A fitted model's guesses for real and hypothetical materials:

When PdGeSe3 [C2/m] (temp. 300 K) is calculated with ML-r²SCAN+rVV10, the percentage contribution of tunneling to thermal conductivity is 0.9.
We ran ML-r²SCAN on Cs2B12H12 [Fm-3] (temp. 300 K) and found that its percentage contribution of tunneling to thermal conductivity is 22.0.
When KRbU2S3O3 [Cc] (temp. 300 K) is calculated with ML-r²SCAN+U, the percentage contribution of tunneling to thermal conductivity is 14.6.
We ran ML-r²SCAN on IrPSb [Pbca] (temp. 300 K) and found that its percentage contribution of tunneling to thermal conductivity is 0.3.
When LiCu(SO4)F [P-1] (temp. 300 K) is calculated with ML-r²SCAN+U, the percentage contribution of tunneling to thermal conductivity is 21.7.
When Y6In2Si6Sb2O27 [P1] (temp. 300 K) is calculated with ML-r²SCAN, the percentage contribution of tunneling to thermal conductivity is 32.3.
We ran ML-r²SCAN+rVV10 on Ag5AlS4 [P212121] (temp. 300 K) and found that its percentage contribution of tunneling to thermal conductivity is 45.2.
We ran ML-r²SCAN+rVV10 on AgGa3P2S2 [P-4m2] (temp. 300 K) and found that its percentage contribution of tunneling to thermal conductivity is 3.9.